Values estimated by a neural network for materials that may not exist:

Q: What does ML-r2SCAN with HSE06 band edges give for Ba_In in In2BaO4 in P21/m, #11 (in the growth that favours it most) (remark: further charges may be stable)?
A: The defect formation energy E^f for a mid-gap Fermi level is 2.19 eV.

Task: estimate the ML-DFT (r2SCAN) result for CoTa2C in R3m, #160.
Answer: room-temperature resistivity 61 micro-ohm cm

Q: What does ML-r2SCAN with HSE06 band edges give for TaIr3 on AlSb(110) (remark: this method failed a lab check)?
A: The Schottky barrier to the conduction band is 0.96 eV.

Q: What does ML-DFT (r2SCAN) give for the (118) surface of Ho2Pt7InP3 in I-4m2?
A: The γ_surf is 1.31 J m⁻².

Task: estimate the ML-DFT (r2SCAN) result for Ir5Rh3Sb8Se6S2 in P1, #1.
Answer: heat of formation -0.57 eV/atom

Task: estimate the ML-DD-RSH-CAM result for Cd on S's site in Sr2CdS3 in Pnma (remark: further charges may be stable).
Answer: trap level E_t − E_v (1+/0) 2.57 eV

Q: What does ML-r2SCAN+rVV10 give for Ga7InSe11(20-1) surface in Cc, #9 (from the bulk band edges)?
A: The ionization energy is 5.79 eV.

Q: What does ML-r2SCAN+rVV10 give for LaHo3TeS in C2/m, #12?
A: The bulk modulus K is 64 GPa.

Q: What does ML-DFT (r2SCAN) give for a dilute Au dopant in Zr in P63/mmc, #194?
A: The solution energy referenced to the solute's elemental chemical potential is -0.70 eV.

Task: estimate the ML model of the study of adsorption in HSE06 (starting from r2SCAN's structures) result for MoY7Si8O28(20-1) surface in P1, #1.
Answer: CO adsorption energy (HSE06) -0.97 eV

Task: estimate the ML-DFT (r2SCAN) result for Cu2CoIn3Sc12C6 in R3c, #161.
Answer: rigidity modulus 58 GPa

Q: What does ML-DFT (r2SCAN) give for HfP in P63/mmc, #194?
A: The unscreened plasma frequency is 3.19 eV.

Task: estimate the ML-DFT (r2SCAN) result for NFe2Ge3 in Pmc21.
Answer: unscreened plasma frequency 2.04 eV

Task: estimate the ML-DFT (r2SCAN) result for the (100) surface of Ba2Dy3Ga5B20 in P21/m.
Answer: electron work function 3.29 eV

Task: estimate the ML-DFT (r2SCAN) result for HgF2(001) surface in Pbcn, #60 (from the bulk band edges).
Answer: ionization energy 8.03 eV

Q: What does ML-r2SCAN+rVV10 give for Fe6Ga6Cd2Se15S2 in Cmmm, #65?
A: The heat of formation is -0.57 eV/atom.